Estimated by a model fitted to DFT

crystal; theory; remark; W_sep [J/m²]
cubic YIr2(110)/tetragonal ZnGeP2(110) interface; estimated r2SCAN+rVV10; this method failed a lab check: work of separation; 3.2
Pnma TiB(001) on Pm-3m HoTl(100); estimated r2SCAN+rVV10; -; 3.5
hexagonal AlB2(10-11)/orthorhombic LaInO3(001) interface; estimated r2SCAN+rVV10; this method failed a lab check: work of separation; 2.2
hexagonal AlTi4N3(0001)/orthorhombic GeSe(100) interface; estimated r2SCAN+rVV10; this method failed a lab check: work of separation; 3
hexagonal MoP(10-11)/trigonal TiTe2(0001) interface; estimated r2SCAN+rVV10; -; 1.2
P6/mmm VB2(10-11) on P-3m1 La2O2S(01-11); estimated r2SCAN+rVV10; this method failed a lab check: work of separation; 1.1
hexagonal Cd(10-11)/tetragonal V3B2(100) interface; estimated r2SCAN+rVV10; -; 2.7
cubic Cu3TaTe4(100)/cubic KZnF3(110) interface; estimated r2SCAN+rVV10; -; 0.4
cubic LuS(100)/hexagonal Ti2AlC(0001) interface; estimated r2SCAN+rVV10; -; 2.5
trigonal NiTe2(0001)/cubic Na2S(111) interface; estimated r2SCAN+rVV10; this method failed a lab check: work of separation; 0.3
Fm-3m NiSi2(111) on Fd-3m LuRh2(111); estimated r2SCAN+rVV10; -; 4
rhombohedral Bi(01-12)/monoclinic MoO2(010) interface; estimated r2SCAN+rVV10; -; 0.5